Formula & Symmetry & Case & Theory & Result \\
\hline
rhombohedral CdCoLa$_{4}$ & #166 & - & ML-r2SCAN & width of the photon-energy range with hyperbolic dispersion 0.000 eV \\
HfPO4 & I-4m2 & - & ML-r2SCAN & V/N 12.5 Å^3/atom \\
tetragonal La$_{3}$O$_{6}$Pt$_{2}$ & #139 & - & ML-r2SCAN & calculated density 8.85 g/cm3 \\
orthorhombic calcium digermanide & #62 & (100) surface plane & ML-r2SCAN & predicted surface band gap 0.44 eV \\
tetragonal ordered LaAu$_{2}$Sn$_{1.5}$Ge$_{0.5}$ & #115 & - & ML-r2SCAN & daylight transmittance of a 10 nm film 21.7 % \\
tetragonal RuSiY & #129 & - & ML-r2SCAN & 11 component of the elastic stiffness tensor in Voigt notation 225 GPa \\
tetragonal In$_{2}$Sm$_{3}$Sn$_{3}$TiZr$_{5}$ & #129 & - & ML-r2SCAN & interband part of Im ε(ω) at a photon energy of 2 eV 17.3 \\
tetragonal Ag$_{4}$GaSi$_{5}$ & #123 & - & ML-r2SCAN & interband part of Im ε(ω) at a photon energy of 1.5 eV 23.4 \\
orthorhombic Mg$_{2}$NW & #63 & - & ML-r2SCAN & 13 component of the elastic stiffness tensor in Voigt notation 69 GPa \\
tetragonal Au$_{3}$Ba$_{2}$PdSb$_{4}$ & #115 & - & ML-r²SCAN+rVV10 & density of states at the Fermi level with spin-orbit coupling 0.390 per eV per atom \\
orthorhombic AlLiO$_{5}$PbTi & #19 & - & ML-r²SCAN+U & V/N 11.8 Å^3/atom \\
trigonal AuCaCeSr & #164 & - & ML-r2SCAN & θ$_{Debye}$ 153 K \\
monoclinic Ce$_{4}$Cl$_{20}$HLi$_{3}$ & #8 & - & ML-r²SCAN+rVV10 & density-of-states mass of conduction electrons 36 m_e \\
cubic ClCs$_{4}$Ga$_{3}$O$_{12}$Si$_{3}$ & #218 & - & ML-r2SCAN & vibrational free energy F$_{vib}$ at T = 50 K 69.3 meV atom⁻¹ \\
hexagonal Ba$_{4}$Ca$_{3}$Cl$_{14}$ & #189 & - & ML-r2SCAN & longitudinal e$_{max}$ 0.33 C m⁻² \\
hexagonal Fr$_{4}$HgRb$_{2}$Se$_{4}$ & #186 & - & ML-r²SCAN+rVV10 and r²SCAN & maximum longitudinal g coefficient 285 mV m/N \\
Y5CuGa4 & P4/mmm & - & ML-r2SCAN & width of the photon-energy range with hyperbolic dispersion 0.000 eV \\
trigonal BiFeMnO$_{6}$ & #163 & - & ML-r²SCAN+U and HSE06 & centre of the most intense infrared absorption band 427 1/cm \\
monoclinic BiPSn & #12 & - & ML-r²SCAN+rVV10 & solar absorptivity of the opaque material 30.7 % \\
monoclinic BiKPbSe$_{3}$ & #11 & - & ML-r²SCAN+rVV10 and r²SCAN & total infrared absorption intensity 2004 km/mol \\
tetragonal Pt$_{2}$ReRh$_{2}$ & #139 & - & ML-r2SCAN & 33 component of the elastic stiffness tensor in Voigt notation 435 GPa \\
rhombohedral Mg$_{7}$Sr$_{3}$Zn$_{4}$ & #166 & - & ML-r2SCAN & highest plasma frequency ω$_{p}$ in any direction 4.03 eV \\
Na2PtCl3F & Amm2 & - & ML-r²SCAN+rVV10 & electron m* (∥ c) 0.90 m_e \\
tetragonal Pd$_{5}$STi & #123 & - & ML-r2SCAN & bulk-to-shear modulus ratio 3.43 \\